Compound	Space group	Method	Δn
Sr2Mg5Si8O22F2	C2/m	ML-r²SCAN	0.02
Ba2NF	R-3m	ML-HSE	0.09
SrMgAl4S8	P2_1/m	ML-HSE06, of the electrons alone, at long wavelengths	0.05
Rb3SbS4	Pnma	ML-HSE	0.02
Nb3GaSi6N14	P-1	ML-HSE	0.29
MgCr2O7	P2_1	ML-HSE	0.10
CaCoF5	C2/c	ML-HSE	0.05
CdIn2SnO6	R3	ML-HSE	0.05
BaAl2Cl8	I41/acd	ML-HSE	0.01
Na3BiF6	P2_1/c	ML-HSE	0.01
Bi2O2(SO3)	C2	ML-r²SCAN, of the electrons alone, at long wavelengths	0.17
Si6Ge10Bi6S9O32	I-4	ML-r²SCANh, of the electrons alone, at long wavelengths	0.03
Li2Ho2ScInSe7	R3m	ML-r²SCAN, of the electrons alone, at long wavelengths	0.09
NaLa3In2Se8	Cmc2_1	ML-r²SCAN	0.10
Li3NbTe2Se2	Cmm2	ML-HSE	0.12
Cs4Co4Br3Cl9	Pcca	ML-HSE	0.03